Estimated by a model fitted to DFT

boron nitride [#216], nearest-neighbor I_{N}–Y_{B} pair by ML-estimated HSE06 → binding energy (positive if they attract) (I_N(+2) + Y_B(0) → I_N–Y_B(+2)) 0.51 eV
rock-salt magnesia, nearest-neighbor La_{Mg}–V_{O} pair by ML-HSE06 → binding energy (positive if they attract) (La_Mg(+1) + v_O(0) + e⁻ → La_Mg–v_O(0)) 0.81 eV
diamond cubic elemental silicon, nearest-neighbor F_{Si}–Zn_{Si} pair by ML-predicted HSE06 → binding energy (positive if they attract) (between neutral defects) 3.26 eV
zinc-blende GaSb [F-43m], Sn on Ga's site next to a vacancy of Sb by estimated HSE06 → binding energy (positive if they attract) (between neutral defects) 1.39 eV
baddeleyite-type hafnium dioxide, nearest-neighbor B_{Hf}–Si_{Hf} pair by surrogate HSE06 → binding energy (positive if they attract) (B_Hf(-1) + Si_Hf(0) → B_Hf–Si_Hf(-1)) 0.91 eV
2H-tungsten(IV) selenide, nearest-neighbor Al_{W}–F_{Se} pair by ML-estimated HSE06 → binding energy (positive if they attract) (Al_W(-2) + F_Se(+1) → Al_W–F_Se(-1)) 1.86 eV
sapphire (aluminium oxide), nearest-neighbor V_{Al}–Cuᵢ pair by ML-HSE06 → binding energy (positive if they attract) (Fermi level at mid-gap) 2.83 eV
rhombohedral lanthanum aluminum oxide, nearest-neighbor Ca_{Al}–Re_{La} pair by ML-estimated HSE06 → binding energy (positive if they attract) (Fermi level at mid-gap) 0.58 eV
cubic diamond (carbon), nearest-neighbor F_{C}–F_{C} pair by ML-HSE06 → binding energy (positive if they attract) (between neutral defects) 7.08 eV
wurtzite gallium(III) nitride [#186], nearest-neighbor Li_{Ga}–Feᵢ pair by ML-HSE06 → binding energy (positive if they attract) (Li_Ga(-1) + Fe_i(+2) → Li_Ga–Fe_i(+1)) 3.34 eV
bixbyite yttrium(III) oxide, nearest-neighbor Be_{Y}–Cuᵢ pair by estimated HSE06 → binding energy (positive if they attract) (between neutral defects) 5 eV
c-indium sesquioxide, nearest-neighbor S_{O}–Hᵢ pair by ML-HSE06 → binding energy (positive if they attract) (Fermi level at the host's own trapped hole's level) -1.63 eV